Machine-learning estimates for real and hypothetical materials

ML-r2SCAN+U run on triclinic Yb3Cr2InO9 in P-1 finished: hole eff. mass = 6.8 m0
ML-r2SCAN+rVV10 run on CsPH2 in Imm2 finished: hole eff. mass = 0.85 m0
ML-r2SCAN run on trigonal Na3Sn2PaO6 in P-3m1 finished: hole eff. mass = 1.55 m0
ML-r2SCAN+rVV10 run on orthorhombic ScTiSbO6 in P21212 finished: hole eff. mass = 4.3 m0
ML-r2SCAN+rVV10 run on triclinic C12H11NO7 in P-1 finished: hole eff. mass = 10.8 m0
ML-r2SCAN+rVV10 run on monoclinic MoTcBr7 in P2/c finished: hole eff. mass = 7.2 m0
ML-r2SCAN+U run on triclinic Co2CrV3(PO4)6 in P1 finished: hole eff. mass = 18.1 m0
ML-r2SCAN run on monoclinic K2CaV2O7 in P21/c finished: hole eff. mass = 11.8 m0
ML-r2SCAN+rVV10 run on Fr10CsKH12 in C2/m finished: hole eff. mass = 0.85 m0
ML-r2SCAN run on triclinic CsKMg2In2S6 in P-1 finished: hole eff. mass = 3.4 m0
an ML model of a calculation of effective masses (r2SCAN on HSE06's structure, without spin-orbit coupling) run on orthorhombic Sc2ZnCd3S7 in Cmcm finished: avg. mh* = 0.92 m0
ML-r2SCAN+rVV10 run on trigonal Cs3KMg2Cl8 in P-3m1 finished: hole eff. mass = 6.8 m0
ML-r2SCAN+rVV10 run on tetragonal Cs4OI2 in I4/mmm finished: hole eff. mass = 1.89 m0
ML-r2SCAN+rVV10 run on triclinic CdSn3H14C14NO4 in P-1 finished: hole eff. mass = 3.7 m0
ML-r2SCAN+rVV10 run on triclinic NbSe5 in P-1 finished: hole eff. mass = 2.39 m0
ML-r2SCAN run on monoclinic Bi2(SeO4)3 in C2/c finished: hole eff. mass = 4.8 m0
ML-r2SCAN+rVV10 run on tetragonal BaMg11Cd2Hg3Te17 in I-42m finished: hole eff. mass = 0.98 m0
ML-r2SCAN run on triclinic K2YCa2TiSi7O19(OH) in P-1 finished: hole eff. mass = 16.0 m0
ML-r2SCAN+rVV10 run on triclinic V2ScBr6 in P-1 finished: hole eff. mass = 15.3 m0
ML-r2SCAN+U run on GdF3 in Pm-3m finished: hole eff. mass = 3.8 m0
ML-r2SCAN run on monoclinic AgMg4F10 in C2/m finished: hole eff. mass = 10.5 m0
ML-r2SCAN+U run on tetragonal K2PdV2O7 in P-421m finished: hole eff. mass = 8.4 m0
ML-r2SCAN+rVV10 run on orthorhombic PbYCuTe3 in Cmcm finished: hole eff. mass = 0.50 m0
ML-r2SCAN+rVV10 run on tetragonal Ba4GeAs4 in P42/nmc finished: hole eff. mass = 0.87 m0